ML estimates for materials that may not exist (not first-principles results).

We ran ML-r2SCAN+rVV10 with HSE06 band edges on Ir (001)/Mg-terminated KMgF$_3$ (001) and found that its electron barrier is 5.37 eV.